Estimates, from a fitted model

The ML-estimated thermal conductivity k of HB2BiO4 lies near 3.42 W/(m K).
ML-estimated melting point (HO3): 189 kelvins
It is well established that the ML-estimated energy gap of Ba$_5$B$_3$ClO$_9$ is 4.9 electron volts.
Datasheet — Te$_3$Bi$_{1.06}$Sb$_{0.94}$
ML-estimated band gap ........ 0.05 eV